According to ML-r²SCAN, RuCuBaF7(110) surface [Cc, no. 9] has an ionization potential of 5.37 eV.
At the ML-r2SCAN+rVV10 level, amorphous Ge42Ti38Sn15Ta5 oxide (remark: a learned potential made the glass) shows a volumetric mass density of 4.50 g/cm³.
According to ML-r2SCAN with HSE06's shift, Zr0.51Fe0.2As0.07Sb0.22 metallic glass (remark: a learned potential made the glass; this method failed a lab check) has a predicted optical band gap (Tauc) of 2.57 eV.
According to ML-r2SCAN with HSE06's shift, a-Zn0.15Si0.14Sb0.56Te0.15 (remark: a learned potential made the glass; this method failed a lab check) has a predicted optical band gap (Tauc) of 0.35 eV.